Ba2Zn6Mn in #12 / ML-DFT-r2SCAN / ratio of absorption cross-section to particle volume for a small sphere suspended in water at wavelengths of 700 to 1350 nm: 5.1 μm²/μm³